Approximate values: calculated results with some random noise added.

For Te in place of As or P at the interface of In0.5Ga0.5P on GaAs(001) (0.78×10¹⁴ per cm²), the impurity segregation energy (interface minus bulk GaAs) expected from approximate DFT (r2SCAN) is about -0.08 eV.
The impurity segregation energy (interface minus bulk GaAs) for H as an interstitial at the interface of Al0.25Ga0.75As on GaAs(001) (1.56×10¹⁴ per cm²), according to approximate DFT (r2SCAN), is about -0.10 eV.
For reference, the approximate hybrid DFT (HSE06) dopant segregation energy (interface minus Si bulk) for Li_i at the Ge/Si(110) heterointerface (impurity sheet density 1.59×10¹⁴ cm⁻²) is about -0.1 eV.
The approximate DFT (r2SCAN) number for the dopant segregation energy (interface minus Ge bulk) of Be_Ge or Be_Si at the Si$_{0.5}$Ge$_{0.5}$/Ge(001) heterointerface (impurity sheet density 1.55×10¹⁴ cm⁻²) (remark: the alloy is an ordered stand-in) is 0.1 eV.
The approximate hybrid DFT (HSE06) number for the impurity segregation energy (interface minus bulk GaN) of O in place of N at the interface of In0.25Ga0.75N on GaN(0001) (2.85×10¹⁴ per cm²) is about -0.54 eV.
Approximate DFT (r2SCAN) | O as an interstitial at the interface of Ge on Si0.25Ge0.75(001) (0.79×10¹⁴ per cm²) (remark: the alloy is an ordered stand-in) | dopant segregation energy (interface minus Ge bulk) | -1.90 eV
If you need the dopant segregation energy (interface minus Si bulk) for tellurium occupying Ge or Si lattice sites at the interface of germanium on (001)-oriented silicon (impurity sheet density 1.69×10¹⁴ cm⁻²), approximate DFT (r2SCAN) gives -0.03 eV.
Method: approximate hybrid DFT (HSE06); property: impurity segregation energy (interface minus bulk Si$_{0.25}$Ge$_{0.75}$); structure: substitutional Se on Ge or Si sites at the Ge/Si$_{0.25}$Ge$_{0.75}$(001) interface (impurity sheet density 1.59×10¹⁴ cm⁻²) (remark: the alloy is an ordered stand-in); value: 0.0 eV.
The approximate DFT (r2SCAN) data give the dopant segregation energy (interface minus Si bulk) for Te in place of Ge or Si at the interface of Si0.5Ge0.5 on Si(110) (0.6×10¹⁴ per cm²) (remark: the alloy is an ordered stand-in) as -0.09 eV.
The approximate hybrid DFT (HSE06) result for the dopant segregation energy (interface minus Si bulk) of nitrogen occupying Ge or Si lattice sites at the interface of Si$_{0.5}$Ge$_{0.5}$ on (110)-oriented silicon (impurity sheet density 1.19×10¹⁴ cm⁻²) (remark: another sort of site lies lower; the alloy is an ordered stand-in) is -0.08 eV.
For O in place of As at the interface of AlAs on GaAs(001) (1.56×10¹⁴ per cm²) (remark: a nearly equal site gives another shift), the impurity segregation energy (interface minus bulk GaAs) at the approximate DFT (r2SCAN) level of theory is -0.99 eV.
The approximate DFT (r2SCAN) number for the dopant segregation energy (interface minus Si bulk) of the GaP/Si(001) heterojunction with In replacing an interfacial Si atom (impurity sheet density 1.69×10¹⁴ cm⁻²) is -0.79 eV.
Q: What is the approximate DFT (r2SCAN) impurity segregation energy (interface minus bulk In$_{0.5}$Al$_{0.5}$As) for sulfur occupying the arsenic site at the boundary between the In$_{0.5}$Al$_{0.5}$As layer and the underlying In$_{0.5}$Ga$_{0.5}$As(001) (impurity sheet density 0.72×10¹⁴ cm⁻²)? A: -0.10 eV.
Going by approximate DFT (r2SCAN), the dopant segregation energy (interface minus Ge bulk) for indium occupying Ge or Si lattice sites at the interface of germanium on (110)-oriented silicon (impurity sheet density 1.59×10¹⁴ cm⁻²) should be about -0.01 eV.
